# Predictions of a model fitted to DFT for known or invented materials

1. amorphous Ge44Ga17Se39: ML-r²SCAN+D3 (remark: a learned potential made the glass) E_form -0.20 eV atom⁻¹
2. amorphous Al41La30Ta19Si10 oxide: ML-r2SCAN (remark: a learned potential made the glass) E_form -3.31 eV atom⁻¹
3. amorphous GaGeAsSeS (atomic ratio Ga:Ge:As:Se:S = 14:32:15:7:32): ML-r²SCAN+D3 (remark: a learned potential made the glass) E_form -0.22 eV atom⁻¹
4. amorphous GeAsTeSe (atomic ratio Ge:As:Te:Se = 24:24:12:40): ML-r²SCAN+D3 (remark: a learned potential made the glass) E_form -0.04 eV atom⁻¹
5. amorphous Si27.7Sc5Sr3.2O59.5N4.5: ML-r2SCAN (remark: a learned potential made the glass) E_form -2.90 eV atom⁻¹
6. amorphous SiAsSbSeS (atomic ratio Si:As:Sb:Se:S = 13:10:33:5:39): ML-r²SCAN+D3 (remark: a learned potential made the glass) E_form -0.26 eV atom⁻¹
7. amorphous Mg24.9Si20.4O32.8N21.9: ML-r2SCAN (remark: a learned potential made the glass) E_form -2.15 eV atom⁻¹
8. amorphous Si56Mg37Ti7 oxynitride with 32% N: ML-r2SCAN (remark: a learned potential made the glass) E_form -2.30 eV atom⁻¹
9. amorphous Mg29Si12.2Ti4.1O41N13.7: ML-r2SCAN (remark: a learned potential made the glass) E_form -2.43 eV atom⁻¹
10. amorphous SiAsSbTeSe (atomic ratio Si:As:Sb:Te:Se = 15:18:10:10:47): ML-r²SCAN+D3 (remark: a learned potential made the glass) E_form -0.18 eV atom⁻¹
11. amorphous Ta14.6Si13.3Al5.3O58.1N8.7: ML-r2SCAN (remark: a learned potential made the glass) E_form -2.66 eV atom⁻¹
12. amorphous SbTeSe (atomic ratio Sb:Te:Se = 17:21:62): ML-r²SCAN+D3 (remark: a learned potential made the glass) E_form 0.00 eV atom⁻¹
13. amorphous SiAsTeSe (atomic ratio Si:As:Te:Se = 8:54:15:23): ML-r²SCAN+D3 (remark: a learned potential made the glass) E_form 0.02 eV atom⁻¹
14. Sb$_{3}$Si$_{8}$S$_{89}$ glass: ML-r²SCAN+D3 (remark: a learned potential made the glass) E_form -0.11 eV atom⁻¹
15. amorphous Sb63Ta37 oxynitride with 6% N: ML-r2SCAN (remark: a learned potential made the glass) E_form -2.09 eV atom⁻¹
16. amorphous As18Sb28Te39S15: ML-r²SCAN+D3 (remark: a learned potential made the glass) E_form -0.01 eV atom⁻¹
17. amorphous Mg18.4Si13.9Al8.6O59.1: ML-r2SCAN (remark: a learned potential made the glass) E_form -2.97 eV atom⁻¹
18. amorphous Si27La8.5O60N4.5: ML-r2SCAN (remark: a learned potential made the glass) E_form -2.96 eV atom⁻¹
19. amorphous Si64Ta36 oxynitride with 9% N: ML-r2SCAN (remark: a learned potential made the glass) E_form -2.72 eV atom⁻¹
20. amorphous Se48Al38Y14 oxide: ML-r2SCAN (remark: a learned potential made the glass) E_form -2.38 eV atom⁻¹
21. amorphous GaGeSeS (atomic ratio Ga:Ge:Se:S = 28:13:52:7): ML-r²SCAN+D3 (remark: a learned potential made the glass) E_form -0.49 eV atom⁻¹
22. amorphous Si18.2La11.3Al4.7Y2.2O63.6: ML-r2SCAN (remark: a learned potential made the glass) E_form -3.28 eV atom⁻¹
23. amorphous GeAsTe (atomic ratio Ge:As:Te = 48:6:46): ML-r²SCAN+D3 (remark: a learned potential made the glass) E_form 0.07 eV atom⁻¹
24. amorphous Si71Mg29 oxynitride with 18% N: ML-r2SCAN (remark: a learned potential made the glass) E_form -2.53 eV atom⁻¹
25. amorphous Al43Y42Si15 oxide: ML-r2SCAN (remark: a learned potential made the glass) E_form -3.40 eV atom⁻¹
26. amorphous Si30.1Ta2Ti1.7O61.6N4.6: ML-r2SCAN (remark: a learned potential made the glass) E_form -2.77 eV atom⁻¹
27. amorphous Ge23Sb8S69: ML-r²SCAN+D3 (remark: a learned potential made the glass) E_form -0.23 eV atom⁻¹
28. amorphous Al24.2Si16.8O37.2N21.8: ML-r2SCAN (remark: a learned potential made the glass) E_form -2.27 eV atom⁻¹
29. amorphous Se25As10Te65: ML-r²SCAN+D3 (remark: a learned potential made the glass) E_form 0.09 eV atom⁻¹
30. amorphous Al63Si26Sc11 oxide: ML-r2SCAN (remark: a learned potential made the glass) E_form -3.13 eV atom⁻¹
31. amorphous Y18.3Al10.7Si9.2O61.8: ML-r2SCAN (remark: a learned potential made the glass) E_form -3.42 eV atom⁻¹
32. amorphous SbTeS (atomic ratio Sb:Te:S = 23:59:18): ML-r²SCAN+D3 (remark: a learned potential made the glass) E_form 0.00 eV atom⁻¹